These calculated values have been blurred a little, so none is exact.

With exchange and correlation described by approximate DFT-r2SCAN, the transition level above valence band (-3/-4) for the V_Al–Zn_Al center in aluminium nitride (remark: Zn_Al–v_Al(-4) may not be converged; Zn_Al–v_Al can rearrange into a lower defect) is about 3.3 eV.
We consider the F_i–C_O center in baddeleyite-type hafnium dioxide (remark: C_O–F_i(+4) can rearrange into a lower defect; C_O–F_i(+3) can rearrange into a lower defect; C_O–F_i can rearrange into a lower defect), for which the approximate DFT-HSE06 transition level below conduction band (+4/+3) is 4.30 eV.
As for the Ir(001)/Li3PO4(110) interface (remark: this method failed a lab check: a work of adhesion's change between two substrates), the work of separation with approximate r²SCAN+rVV10 comes out at 0.22 J/m².
Evaluating the segregation energy (from the interior of Ge) for In in place of Ge at the interface of GaAs on Ge(001) (1.55×10¹⁴ per cm²) with approximate DFT-HSE06 gives -0.7 eV.
